Estimates for ideal, clean interfaces

## cubic ZrRu(100)/cubic NaF(100) junction
surrogate r2SCAN+rVV10 results
remark: this method failed a lab check: work of separation
work of separation: 1.29 J/m²

## P63/mmc Re(0001) on Fm-3m CaSe(100)
surrogate r2SCAN+rVV10 results
remark: this method failed a lab check: work of separation
work of separation: 1.26 J/m²

## cubic HfN(100)/tetragonal Nb3B2(110) junction
surrogate r2SCAN+rVV10 results
work of separation: 3.49 J/m²

## monoclinic Ni3Sn4(100)/rhombohedral KErTe2(10-14) junction
surrogate r2SCAN+rVV10 results
remark: this method failed a lab check: work of separation
work of separation: 1.09 J/m²

## cubic NbC(100)/cubic CeO2(110) junction
surrogate r2SCAN+rVV10 results
remark: this method failed a lab check: work of separation
work of separation: 1.59 J/m²

## P63/mmc AuSn(0001) on F-43m GaP(111)B
surrogate r2SCAN+rVV10 results
remark: this method failed a lab check: work of separation
work of separation: 2.05 J/m²

## antifluorite Ir2P(111)/orthorhombic YF3(101) junction
surrogate r2SCAN+rVV10 results
remark: this method failed a lab check: work of separation
work of separation: 0.37 J/m²

## CsCl-type LiTl(100)/orthorhombic PdSi(101) junction
surrogate r2SCAN+rVV10 results
work of separation: 2.03 J/m²

## Sn(100)/ZnGa2O4(001) (spinel type) stack
surrogate r2SCAN+rVV10 results
remark: this method failed a lab check: a work of adhesion's change between two substrates
work of separation: 0.76 J/m²

## delafossite PtCoO2(01-12)/CrB-type NiB(010) junction
surrogate r2SCAN+rVV10 results
work of separation: 2.04 J/m²

## P4/mmm MnIr(101) on P63/mmc Os(0001)
surrogate r2SCAN+rVV10 results
work of separation: 5.54 J/m²

## rock-salt LaBi(100)/tetragonal Ti5Si4(101) junction
surrogate r2SCAN+rVV10 results
work of separation: 1.62 J/m²

## monoclinic LaNbO4(110)/A-type Nd2O3(0001) junction
surrogate r2SCAN+rVV10 results
work of separation: 1.2 J/m²

## tetragonal BaSrTi2O6(100) [perovskite (110)]/orthorhombic LaCrO3(100) junction
surrogate r2SCAN+rVV10 results
work of separation: 3.05 J/m²

## C15 HfMo2(100)/pyrochlore La2Sn2O7(100) junction
surrogate r2SCAN+rVV10 results
remark: this method failed a lab check: work of separation
work of separation: 4.1 J/m²

## hexagonal NbSi2(10-10)/monoclinic As2S3(010) junction
surrogate r2SCAN+rVV10 results
remark: this method failed a lab check: work of separation
work of separation: 1.83 J/m²

## ε-ZnO2H2(101)/orthorhombic BaBr2(100) junction
surrogate r2SCAN+rVV10 results
work of separation: 0.76 J/m²

## I-42d AgGaSe2(110) on R-3m CsICl2(01-12)
surrogate r2SCAN+rVV10 results
work of separation: 0.32 J/m²

## C15 YPt2(111)/bcc Nb(100) junction
surrogate r2SCAN+rVV10 results
work of separation: 4.1 J/m²

## Ti(0001)/Li2O(111) (antifluorite type) stack
surrogate r2SCAN+rVV10 results
remark: this method failed a lab check: a work of adhesion's change between two substrates
work of separation: 1.07 J/m²

## P-3m1 NiTe2(0001) on Pbam Pb3O4(110)
surrogate r2SCAN+rVV10 results
remark: this method failed a lab check: work of separation
work of separation: 0.32 J/m²

## Rh(111)/Zr-terminated ZrB2(0001) (aluminium diboride type) stack
surrogate r2SCAN+rVV10 results
remark: this method has passed no lab check, and failed one on pairs that react
work of separation: 5.75 J/m²

## fcc Pd(111)/orthorhombic Pt3Ge2(001) junction
surrogate r2SCAN+rVV10 results
work of separation: 2.84 J/m²

## trigonal Sc2C(0001)/orthorhombic TlAgTe(001) junction
surrogate r2SCAN+rVV10 results
remark: this method failed a lab check: work of separation
work of separation: 1.91 J/m²